Neural-network predictions for materials that may not exist:

| Formula | Symmetry | System | Theory | Surface energy σ [J/m2] |
|---|---|---|---|---|
| LiFe4N4 | I4/m | (001) surface | ML-DFT-PBEsol | 1.17 |
| Mg2PtSc3 | R-3m, no. 166 | (02-21)-oriented surface | ML-DFT-r2SCAN | 1.19 |
| NiFe8Ga7Pu8O48 | C2, no. 5 | (11-1)-oriented surface | ML-DFT-r2SCAN | 0.96 |
| SnSi15C16 | P-42m | (001) surface | ML-DFT-r2SCAN | 3.17 |
| HfFe2Si2 | I4/mmm, no. 139 | (103)-oriented surface | ML-DFT-r2SCAN | 1.82 |
| Li2CdSnTe4 | I-42m, no. 121 | (100)-oriented surface | ML-r²SCAN+rVV10 | 0.42 |
| Mg3B2N4 | P4_2/nnm, no. 134 | (113)-oriented surface | ML-DFT-r2SCAN | 1.12 |
| ZnInAlON2 | Cc, no. 9 | (010)-oriented surface | ML-DFT-r2SCAN | 1.63 |
| Hf2S5 | P-1 | (011) surface | ML-r²SCAN+rVV10 | 0.30 |
| C6H14N4 | P2_1/c, no. 14 | (010)-oriented surface | ML-r²SCAN+rVV10 | 0.15 |
| ZrMoN2 | P6_3/mmc, no. 194 | (10-10)-oriented surface | ML-DFT-r2SCAN | 1.38 |
| Lu2DySe2 | I4/mmm | (102) surface | ML-DFT-r2SCAN | 0.87 |
| Y5Bi2InSe12 | C2/c, no. 15 | (11-1)-oriented surface | ML-DFT-r2SCAN | 0.39 |
| VZr4N5 | P6_3/mmc, no. 194 | (11-20)-oriented surface | ML-DFT-r2SCAN | 2.10 |
| Y4BeS2 | Cmcm, no. 63 | (130)-oriented surface | ML-DFT-r2SCAN | 0.91 |
| Ta3Mg2 | P4/mbm, no. 127 | (211)-oriented surface | ML-DFT-r2SCAN | 1.62 |